Learned estimates of DFT results for known or invented materials (not first-principles results):

formula, symmetry, theory, surface energy [J m⁻²]
Sr3MgTi4O12(411) slab, Im-3m, ML-DFT-r2SCAN, 1.31